A fitted model's guesses for known or invented materials:

We ran ML-DFT (r2SCAN) on Co5Ge3 in Pbam, no. 55 and found that its average sound velocity is 3.23 km s⁻¹.

When K3LiZn2I8 in P1 is calculated with ML-DFT (r2SCAN), the average sound velocity is 1.34 km s⁻¹.

We ran ML-r2SCAN+rVV10 on KHo2AgSe4 in Cmcm, no. 63 and found that its average sound velocity is 2.24 km s⁻¹.

When Ba2CuV6 in P-3m1, no. 164 is calculated with ML-DFT (r2SCAN), the average sound velocity is 2.11 km s⁻¹.

When Sr4Rh2IrAu in R-3m, no. 166 is calculated with ML-DFT (r2SCAN), the average sound velocity is 1.97 km s⁻¹.

We ran ML-DFT (r2SCAN) on Ba3AgN in P6_3/mmc, no. 194 and found that its average sound velocity is 1.30 km s⁻¹.

When TiYMn in P3m1, no. 156 is calculated with ML-DFT (r2SCAN), the average sound velocity is 2.75 km s⁻¹.

When Co3MnSe4 in P-1 is calculated with ML-DFT (r2SCAN), the average sound velocity is 2.34 km s⁻¹.

We ran ML-DFT (r2SCAN) on ordered Mg7Hf0.5Zr0.5 in Pm, no. 6 and found that its average sound velocity is 3.31 km s⁻¹.

We ran ML-DFT (r2SCAN) on Sr2La2Si14PdRh in P4mm, no. 99 and found that its average sound velocity is 3.69 km s⁻¹.

When CaSc2Ni in P2_1/m, no. 11 is calculated with ML-DFT (r2SCAN), the average sound velocity is 2.72 km s⁻¹.

We ran ML-DFT (r2SCAN) on Ti2RuGe in Ama2, no. 40 and found that its average sound velocity is 3.72 km s⁻¹.

When MgAgAu2Ga2 in P-3m1 is calculated with ML-DFT (r2SCAN), the average sound velocity is 1.74 km s⁻¹.

We ran ML-r2SCAN+U on Ti2AsPWO10 in I-42m, no. 121 and found that its average sound velocity is 3.56 km s⁻¹.

When ordered VMg0.5Zn0.5 in P4/mmm, no. 123 is calculated with ML-DFT (r2SCAN), the average sound velocity is 3.76 km s⁻¹.

We ran ML-DFT (r2SCAN) on Sr2Rh4Zn3Sn in P-4m2 and found that its average sound velocity is 2.26 km s⁻¹.

We ran ML-DFT (r2SCAN) on Hf3SnGe4Pt4 in P2_1/c, no. 14 and found that its average sound velocity is 2.34 km s⁻¹.

When BaLa3Ir in P4/mbm is calculated with ML-DFT (r2SCAN), the average sound velocity is 1.59 km s⁻¹.

When La2BiAl3O9 in P-3c1, no. 165 is calculated with ML-DFT (r2SCAN), the average sound velocity is 4.51 km s⁻¹.

We ran ML-r2SCAN+U on Rb2Fe2MoS3O16 in P-1, no. 2 and found that its average sound velocity is 2.90 km s⁻¹.

We ran ML-r2SCAN+rVV10 on BaB2Se4 in Cc, no. 9 and found that its average sound velocity is 2.01 km s⁻¹.

We ran ML-DFT (r2SCAN) on CaRuNiP2 in I4/mmm and found that its average sound velocity is 4.13 km s⁻¹.

When Tl4Nb2S11 in P-1 is calculated with ML-r2SCAN+rVV10, the average sound velocity is 1.34 km s⁻¹.

We ran ML-DFT (r2SCAN) on Hf4GaC4N in Immm and found that its average sound velocity is 4.28 km s⁻¹.

We ran ML-DFT (r2SCAN) on Ta4CrBe in P4/mcc, no. 124 and found that its average sound velocity is 2.92 km s⁻¹.

We ran ML-DFT (r2SCAN) on Ba2NiGe3 in P-62m and found that its average sound velocity is 2.40 km s⁻¹.

When Nb2ZnIr in Amm2, no. 38 is calculated with ML-DFT (r2SCAN), the average sound velocity is 3.04 km s⁻¹.

We ran ML-DFT (r2SCAN) on CsTh2Al4Si6 in P-3m1 and found that its average sound velocity is 2.90 km s⁻¹.

We ran ML-r2SCAN+rVV10 on C6H15BrCl3NaO3 in P31c, no. 159 and found that its average sound velocity is 2.12 km s⁻¹.

We ran ML-DFT (r2SCAN) on LaTa2Ge2 in I4/mmm, no. 139 and found that its average sound velocity is 2.74 km s⁻¹.

We ran ML-DFT (r2SCAN) on YSc4In5 in P4/mmm and found that its average sound velocity is 2.46 km s⁻¹.

When MnFe3Au4 in I4/mmm, no. 139 is calculated with ML-DFT (r2SCAN), the average sound velocity is 2.05 km s⁻¹.